ML-r2SCAN meta-GGA gives the (11-20) surface of GdHg8P15 (P3m1) a mean in-plane tensile surface stress of 0.22 N/m.
ML-r2SCAN meta-GGA gives the (10-1) surface plane of Pt2VSn (C2/m, no. 12) a mean in-plane tensile surface stress of 2.43 N/m.